{"formula": "Cl5K2OSe", "sg": "Pnma", "case": "(001) slab, from the bulk band edges", "xc": "ML-r2SCAN+rVV10", "VBM depth below vacuum [eV]": 6.52}
{"formula": "trigonal SiTe2(0001) on a cubic C(111) substrate, fit 2", "xc": "ML-r2SCAN+rVV10 with HSE06 band edges", "remark": "this method failed a lab check", "Ec − EF at the interface [eV]": 3.72}
{"formula": "non-crystalline (ZrO2)0.56(La2O3)0.22(Sc2O3)0.113(MgO)0.107", "xc": "ML-r2SCAN+rVV10", "remark": "a learned potential made the glass", "modulus of elasticity [GPa]": 113}
{"formula": "OPtS", "sg": "P-3", "case": "absolute temperature 300 K", "xc": "ML-r2SCAN", "κL (isotopically pure) [W/m-K]": 46}
{"formula": "non-crystalline (SiO2)0.888(Al2O3)0.037(B2O3)0.032(MgO)0.043", "xc": "ML-r2SCAN", "remark": "a learned potential made the glass", "dielectric constant κ (static)": 4.08}
{"formula": "rutile IrO2(100)/α-Bi2Ti4O11(201)", "xc": "ML-r2SCAN+rVV10", "remark": "this method failed a lab check", "interface separation energy [J m⁻²]": 1.47}
{"formula": "non-crystalline Ni66N34", "xc": "ML-r2SCAN", "remark": "a learned potential made the glass", "ΔEf [eV atom⁻¹]": 0.22}
{"formula": "NiRh2Sb3", "sg": "P6_3/mcm", "case": "(0001) slab", "xc": "ML-r2SCAN+rVV10", "work function Φ [eV]": 4.56}
{"formula": "Fe(110) on a NaCl(110) substrate", "xc": "ML-r2SCAN+rVV10 with HSE06 band edges", "Ec − EF at the interface [eV]": 2.21}
{"formula": "fcc Pb(110) on an orthorhombic GeS(100) substrate", "xc": "ML-r2SCAN+rVV10 with HSE06 band edges", "remark": "this method failed a lab check", "Ec − EF at the interface [eV]": 0.66}
{"formula": "KO8SbV2", "sg": "Pnma", "xc": "ML-HSE06", "optical dielectric constant": 3.18}
{"formula": "AuCr14MnPd7Se30", "sg": "C222", "xc": "ML-r2SCAN+rVV10", "predicted VBM–CBM gap [eV]": 0.00}
{"formula": "Sr2Ca6Nb3Co7O26", "sg": "Aea2", "xc": "ML-r2SCAN+U", "mh [m_0]": 2.58}
{"formula": "Ni5Pt2Sc5", "sg": "C2/m", "xc": "ML-r2SCAN", "ΔHf [eV atom⁻¹]": -0.67}
{"formula": "Gd2InLaO6", "sg": "P-1", "xc": "ML-r2SCAN", "predicted VBM–CBM gap [eV]": 3.72}
{"formula": "Ga3Mn5", "sg": "P6_3/mcm", "xc": "ML-r2SCAN", "shear modulus G [GPa]": 59}
{"formula": "CaMg3Nb5", "sg": "P4/nmm", "xc": "ML-r2SCAN", "plasma frequency [eV]": 3.70}
{"formula": "Al(111) on a ZrN(110) substrate", "xc": "ML-r2SCAN+rVV10", "remark": "this method failed a lab check", "work of interfacial separation per unit area [J m⁻²]": 2.74}
{"formula": "AgF8Hg2Sc", "sg": "I4/mmm", "xc": "ML-r2SCAN", "shear modulus G [GPa]": 20.3}
{"formula": "BeCaMnP2", "sg": "P2_1/c", "case": "V(P) defect", "xc": "ML-HSE06", "remark": "further charges may be stable", "trap level Et − Ev (1−/0) [eV]": 1.43}
{"formula": "LiCdP3O9", "sg": "P-1", "case": "P migration by the vacancy mechanism, charge: 2, path: the easiest", "xc": "ML-r2SCAN on a learned potential's paths", "Em [eV]": 1.80}
{"formula": "non-crystalline (Ta2O5)0.361(SiO2)0.558(MgO)0.082", "xc": "ML-r2SCAN", "remark": "a learned potential made the glass", "formation energy E_f [eV atom⁻¹]": -2.94}
{"formula": "ordered Cd0.2Zn0.8O", "sg": "Pmn2_1", "xc": "ML-r2SCAN", "remark": "without LO-TO splitting", "highest optical phonon frequency at Γ [1/cm]": 558}
{"formula": "Cu3O14P4", "sg": "P-1", "case": "neutral V(Cu) defect, Cu-rich conditions", "xc": "ML-r2SCAN", "energy of formation [eV]": 4.05}
{"formula": "a-Ni66P34", "xc": "ML-r2SCAN", "remark": "a learned potential made the glass", "mass per unit volume [g/cm³]": 7.15}
{"formula": "OSiTa7", "sg": "I-4m2", "case": "(110) slab", "xc": "ML-r2SCAN", "specific surface energy [J m⁻²]": 2.40}
{"formula": "BeGe2Na2O6", "sg": "Fdd2", "xc": "ML-r2SCAN", "static dielectric constant": 6.45}
{"formula": "1L-ZrS2 contacted by Y(0001)", "xc": "ML-r2SCAN+rVV10 with HSE06 band edges", "remark": "this method failed a lab check", "Ec − EF at the interface [eV]": 0.44}
{"formula": "monolayer ZrS3 on Co(10-10)", "xc": "ML-r2SCAN+rVV10 with HSE06 band edges", "remark": "this method failed a lab check", "Ec − EF at the interface [eV]": 0.22}
{"formula": "Na3Np2Sb6Ti", "sg": "C2/m", "xc": "ML-HSE06", "predicted VBM–CBM gap [eV]": 0.00}
{"formula": "HfZrSb", "sg": "Pnma", "case": "(101) surface", "xc": "ML-r2SCAN", "specific surface energy [J m⁻²]": 1.47}
{"formula": "Fm-3m PbS(100) on P-3m1 SrZn2P2(0001)", "xc": "ML-r2SCAN+rVV10 with HSE06 band edges", "valence band offset Ev(film) − Ev(substrate) [eV]": -0.16}